# Machine-learning estimates for materials that may not exist (not simulated directly)

According to ML-r²SCAN+rVV10 with HSE06 band edges, single-layer GaS in contact with ZrSiS (remark: this method failed a lab check) has an electron Schottky barrier of 1.28 eV.

At the ML-r²SCAN+rVV10 with HSE06 band edges level, single-layer HfSe2 in contact with Ir(111) (remark: this method failed a lab check) shows an electron Schottky barrier of 0.43 eV.

According to ML-r²SCAN+rVV10 with HSE06 band edges, single-layer phosphorene in contact with Sn(101) (remark: this method failed a lab check) has an electron Schottky barrier of 0.46 eV.

At the ML-r²SCAN+rVV10 with HSE06 band edges level, single-layer ZrNCl in contact with IrTe2 (remark: this method failed a lab check) shows an electron Schottky barrier of 0.45 eV.

At the ML-r²SCAN+rVV10 with HSE06 band edges level, single-layer SnSe2 in contact with As(0001) (remark: this method failed a lab check) shows an electron Schottky barrier of 0.13 eV.

According to ML-r²SCAN+rVV10 with HSE06 band edges, monolayer BiOCl on Al(110) (remark: this method failed a lab check) has an electron Schottky barrier of -0.41 eV.

According to ML-r²SCAN+rVV10 with HSE06 band edges, single-layer WSSe (S side down) in contact with HfN(100) (remark: this method failed a lab check) has an electron Schottky barrier of 0.37 eV.

At the ML-r²SCAN+rVV10 with HSE06 band edges level, single-layer WSi2N4 in contact with Ta2Se (remark: this method failed a lab check) shows an electron Schottky barrier of 0.84 eV.

According to ML-r²SCAN+rVV10 with HSE06 band edges, single-layer antimonene in contact with NbN(100) (remark: this method failed a lab check) has an electron Schottky barrier of 0.53 eV.

At the ML-r²SCAN+rVV10 with HSE06 band edges level, single-layer HfSe2 in contact with CoSi2(111) (remark: this method failed a lab check) shows an electron Schottky barrier of 0.29 eV.

According to ML-r²SCAN+rVV10 with HSE06 band edges, single-layer GeS in contact with Au(110) (remark: this method failed a lab check) has an electron Schottky barrier of 1.02 eV.

At the ML-r²SCAN+rVV10 with HSE06 band edges level, monolayer WSSe (Se side down) on Cu(111) (remark: this method failed a lab check) shows an electron Schottky barrier of 0.80 eV.

According to ML-r²SCAN+rVV10 with HSE06 band edges, single-layer arsenene in contact with Hf(0001) (remark: this method failed a lab check) has an electron Schottky barrier of 1.07 eV.

At the ML-r²SCAN+rVV10 with HSE06 band edges level, single-layer WSi2N4 in contact with VSe2 (remark: this method failed a lab check) shows an electron Schottky barrier of 2.17 eV.

According to ML-r²SCAN+rVV10 with HSE06 band edges, monolayer BiOI on Sn(100) (remark: this method failed a lab check) has an electron Schottky barrier of -0.34 eV.

At the ML-r²SCAN+rVV10 with HSE06 band edges level, single-layer PtSe2 in contact with Fe(110) (remark: this method failed a lab check) shows an electron Schottky barrier of 1.15 eV.

According to ML-r²SCAN+rVV10 with HSE06 band edges, single-layer GaSe in contact with NiAl(110) (remark: this method failed a lab check) has an electron Schottky barrier of 1.03 eV.

At the ML-r²SCAN+rVV10 with HSE06 band edges level, single-layer MoSSe (S side down) in contact with TiN(110) (remark: this method failed a lab check) shows an electron Schottky barrier of 0.31 eV.

At the ML-r²SCAN+rVV10 with HSE06 band edges level, monolayer ZrNCl on NiTe2 (remark: this method failed a lab check) shows an electron Schottky barrier of 0.25 eV.

At the ML-r²SCAN+rVV10 with HSE06 band edges level, single-layer BiOI in contact with Sb(0001) (remark: this method failed a lab check) shows an electron Schottky barrier of -0.25 eV.

At the ML-r²SCAN+rVV10 with HSE06 band edges level, single-layer Bi2Se3 in contact with TaSe2 (remark: this method failed a lab check) shows an electron Schottky barrier of 0.09 eV.

According to ML-r²SCAN+rVV10 with HSE06 band edges, single-layer PtTe2 in contact with NiSi2(111) (remark: this method failed a lab check) has an electron Schottky barrier of 0.81 eV.

According to ML-r²SCAN+rVV10 with HSE06 band edges, single-layer MoSe2 in contact with Mo(110) (remark: this method failed a lab check) has an electron Schottky barrier of 0.76 eV.

According to ML-r²SCAN+rVV10 with HSE06 band edges, single-layer α-In2Se3 (tetrahedral In down) in contact with ZrTe2 (remark: this method failed a lab check) has an electron Schottky barrier of 1.02 eV.

According to ML-r²SCAN+rVV10 with HSE06 band edges, single-layer BiOI in contact with Os(10-10) (remark: this method failed a lab check) has an electron Schottky barrier of -0.44 eV.

At the ML-r²SCAN+rVV10 with HSE06 band edges level, single-layer GaTe in contact with Ga(010) (remark: this method failed a lab check) shows an electron Schottky barrier of 0.66 eV.

At the ML-r²SCAN+rVV10 with HSE06 band edges level, single-layer GaSe in contact with Nb2CS2 (remark: this method failed a lab check) shows an electron Schottky barrier of 2.23 eV.

According to ML-r²SCAN+rVV10 with HSE06 band edges, single-layer PtSe2 in contact with HfTe2 (remark: this method failed a lab check) has an electron Schottky barrier of 0.80 eV.

At the ML-r²SCAN+rVV10 with HSE06 band edges level, monolayer MoSi2N4 on Pt3Sn(111) (remark: this method failed a lab check) shows an electron Schottky barrier of 0.95 eV.

At the ML-r²SCAN+rVV10 with HSE06 band edges level, monolayer MoS2 on TiN(110) (remark: this method failed a lab check) shows an electron Schottky barrier of 0.33 eV.

At the ML-r²SCAN+rVV10 with HSE06 band edges level, single-layer α-In2Se3 (tetrahedral In down) in contact with Mg(10-10) (remark: this method failed a lab check) shows an electron Schottky barrier of 0.01 eV.

According to ML-r²SCAN+rVV10 with HSE06 band edges, monolayer MoSi2N4 on Nb2CS2 (remark: this method failed a lab check) has an electron Schottky barrier of 1.90 eV.